ML estimates for materials that may not exist (not simulated directly)

compound  space group  theory  formation energy per atom [eV per atom]
Mg3SiO4F2  Pnma  ML-r²SCAN+rVV10  -3.3
ZrTiPdPtF14  No. 148  ML-r²SCAN+rVV10  -2.8
BaInBS4  I222  ML-HSEsol  -1.1
FrAgSnSi5As6  No. 9  ML-r2SCAN meta-GGA  -0.2
Rb4CdAs2  No. 166  ML-r²SCAN+rVV10  -0.5
Pd5AuSn6  No. 65  ML-r2SCAN meta-GGA  -0.3
Cu6Ge  No. 166  ML-r2SCAN meta-GGA  0.0
Sc4Co3Rh  No. 166  ML-r2SCAN meta-GGA  -0.5